Estimates, from a fitted model

A: Zr3Cu4Ag2 has an ML-estimated electrical resistivity of 36.5 μΩ cm.
Ru2As2Sm sample notes — ML-estimated resistivity should be 200 μΩ cm.